Within ML-r²SCAN, Ni with O in solid solution (850 K) is found to have a free energy of grain boundary segregation of -1.3 eV.

Within ML-r²SCAN, Ti in Pt at 900 K is found to have a free energy of grain boundary segregation of 0.0 eV.

Cu with In in solid solution (500 K) was studied in ML-r²SCAN, where its free energy of grain boundary segregation equals -0.6 eV.

Within ML-r²SCAN, O in Au at 450 K is found to have a free energy of grain boundary segregation of -0.4 eV.